A fitted model's guesses (not simulated directly)

Calculations on C substituting for S in cubic CaS (calcium sulfide) [Fm-3m, cubic] (in the growth regime where the defect forms most readily) with ML-r2SCAN with HSE06 band edges (remark: further charges may be stable) yield a formation energy with the Fermi level at midgap of 2.9 eV.

Calculations on the Zn interstitial in monoclinic LaTl2P3 [P2/m, monoclinic] with an ML model of the study of a defect (r2SCAN+rVV10, against HSE06's band edges) (remark: further charges may be stable) yield a mid-gap defect formation energy in the most favourable chemical-potential limit of 1.5 eV.

Calculations on an Y-on-W antisite in hexagonal Y3WO6(BO3) [P6_3, hexagonal] (in the growth regime where the defect forms most readily) with ML-r2SCAN with HSE06 band edges (remark: further charges may be stable) yield a formation energy with the Fermi level at midgap of 3.1 eV.

Calculations on Mg substituting for Y in tetragonal YVO4 (yttrium orthovanadate) [I4_1/a, tetragonal] (in the growth regime where the defect forms most readily) with ML-r2SCAN with HSE06 band edges (remark: further charges may be stable) yield a formation energy with the Fermi level at midgap of 1.2 eV.

With ML-r2SCAN with HSE06 band edges, we obtain for F substituting for Se in orthorhombic CuGaSeS [I2_12_12_1, orthorhombic] (in the growth regime where the defect forms most readily) (remark: further charges may be stable) a formation energy with the Fermi level at midgap of 1.5 eV.

Calculations on Cu substituting for Al in cubic ordered Ga0.25Al0.75P [P-43m, cubic] (in the growth regime where the defect forms most readily) with ML-r2SCAN with HSE06 band edges (remark: further charges may be stable) yield a formation energy with the Fermi level at midgap of 1.5 eV.

Calculations on the H interstitial in cubic ZnSe (zinc selenide) [F-43m, cubic] with an ML model of the study of a defect (r2SCAN, against HSE06's band edges) (remark: further charges may be stable) yield a mid-gap defect formation energy in the most favourable chemical-potential limit of 2.1 eV.

Calculations on Cl substituting for O in monoclinic Nd2MgSiO6 [P2_1/c, monoclinic] with an ML model of the study of a defect (r2SCAN, against HSE06's band edges) (remark: further charges may be stable) yield a mid-gap defect formation energy in the most favourable chemical-potential limit of 2.5 eV.

With an ML model of the study of a defect (r2SCAN+rVV10, against HSE06's band edges), we obtain for Cr substituting for Mg in monoclinic Mg3Se2S [Cc, monoclinic] (remark: further charges may be stable) a mid-gap defect formation energy in the most favourable chemical-potential limit of 1.0 eV.

Calculations on I on Se's site in BaAsSe3 [P21/c] (in the growth that favours it most) with ML-r2SCAN+rVV10 with HSE06 band edges (remark: further charges may be stable) yield a formation energy with the Fermi level at midgap of 1.6 eV.

With an ML model of the study of a defect (r2SCAN, against HSE06's band edges), we obtain for interstitial Au in Gd2TiO5 [Cmcm] (remark: further charges may be stable) a mid-gap defect formation energy in the most favourable chemical-potential limit of 1.9 eV.

Calculations on a Se monovacancy in monoclinic Rb2Fr4Se3 [C2/m, monoclinic] (in the growth regime where the defect forms most readily) with ML-r2SCAN with HSE06 band edges (remark: further charges may be stable) yield a formation energy with the Fermi level at midgap of -0.3 eV.